Estimates for ideal, clean interfaces

ML-estimated r²SCAN+rVV10 predicts that rhombohedral TlBiTe2 (10-14) with a bcc Cs (110) overlayer (remark: this method failed a lab check: work of separation) has a work of separation of 0.75 J/m².

ML-estimated r²SCAN+rVV10 gives orthorhombic InVO4 (010) with a fcc Au (100) overlayer (remark: this method failed a lab check: work of separation) a work of separation of 0.68 J/m².

ML-estimated r²SCAN+rVV10 predicts that cubic YPt3 (110) with a Heusler Co2FeSi (100) overlayer has a work of separation of 4.74 J/m².

ML-estimated r²SCAN+rVV10 gives P63/mmc V2GaC(0001) on Pm-3m MgPd(110) a work of separation of 3.56 J/m².

ML-estimated r²SCAN+rVV10 predicts that cubic ZrRh3 (100) with a cubic ZrMo2 (110) overlayer has a work of separation of 5.26 J/m².

ML-estimated r²SCAN+rVV10 predicts that cubic C (110) with a fluorite ThO2 (111) overlayer has a work of separation of 1.64 J/m².

ML-estimated r²SCAN+rVV10 predicts that bcc Na (110) with a L10 MnPt (110) overlayer has a work of separation of 1.59 J/m².

ML-estimated r²SCAN+rVV10 predicts that Fd-3m YNi2(111) on Fm-3m Cu(100) has a work of separation of 3.09 J/m².

ML-estimated r²SCAN+rVV10 predicts that I41/amd Sn(100) on Fddd InOF(100) (remark: this method failed a lab check: work of separation) has a work of separation of 1.08 J/m².

ML-estimated r²SCAN+rVV10 gives rhombohedral CaGa2As2 (10-14) with a tetragonal TiAl3 (101) overlayer (remark: this method failed a lab check: work of separation) a work of separation of 1.77 J/m².

ML-estimated r²SCAN+rVV10 predicts that tetragonal SrNb4O6 (001) with an orthorhombic Nb3B4 (001) overlayer has a work of separation of 2.06 J/m².

ML-estimated r²SCAN+rVV10 predicts that tetragonal ZrS (001) with an orthorhombic YGe3 (021) overlayer has a work of separation of 0.76 J/m².